Estimates, from a fitted model

Columns: ML-estimated formation enthalpy [eV/atom]; ML-estimated polycrystalline shear modulus [GPa]; ML-estimated volume per atom [Å³/atom]; ML-estimated linear coefficient of thermal expansion [10⁻⁶/K]
K<sub>2</sub>RbSiHgH<sub>9</sub>: -0.19, 9.5, 15.41, 34
Ba<sub>3</sub>SrGe<sub>8</sub>: -0.57, 24.9, 27.5, 16
Cs<sub>2</sub>K<sub>2</sub>IrO<sub>4</sub>: -1.44, 14.5, 21.3, 24
GeNi<sub>2</sub>: -0.31, 49.1, 11.61, 15
Tl<sub>4</sub>Mo<sub>3</sub>S<sub>8</sub>: -0.66, 21.8, 22.3, 14
LaOs2Cl11: -1.17, 7.3, 26.7, 23
AlH<sub>2</sub>: 0.00, 15.8, 11.37, 18
CuCd: -0.04, 28.7, 15.72, 23